Neural-network predictions.

According to ML-r²SCAN, La3Pt2Zn2Ge4 [Immm] has a 400–700 nm absorption cross section per volume of a sphere in water in the small-particle limit of 13.3 μm²/μm³.

According to ML-HSE, AgSbSe2F6 [Imm2] has a birefringence of 0.167.